Note: every value here is a machine-learned estimate of the named method's result; none was calculated or measured. Some random noise has been added.

In the case of the nearest-neighbour pair of one Te atom in place of a host Ge atom and one Hf atom in place of a host Ge atom in germanium, the pair binding energy (energy of the isolated neutral defects minus that of the neutral pair) from surrogate HSE06 is 1.61 eV.
The dopant segregation energy that surrogate r2SCAN assigns to a single Ge atom replacing Si at the interface of HfGe on Si(111) (remark: an idealized interface) is 0.0 eV.
The surrogate r2SCAN data give the relaxed film-substrate work of separation for NiAl(110) on CoSi2(111) (fluorite structure) with Cl at a dose of 1.0e15 cm^-2 where the two meet (remark: not checked against measurements) as 0.4 J/m2.
Surrogate r2SCAN predicts the interfacial work of separation (both surfaces relaxed, impurity retained by the one that binds it more strongly) for Ru(0001) in contact with fluorite-type CaF2(111) across an interface containing 13.5 atoms of Al per square nanometre (remark: not checked against measurements) to be 0.54 J/m².
This section concerns SiGe containing a single C atom replacing Ge and the B_Si substitutional defect as nearest neighbours (remark: all defects neutral), whose defect-defect binding energy in surrogate HSE06 is -0.72 eV.
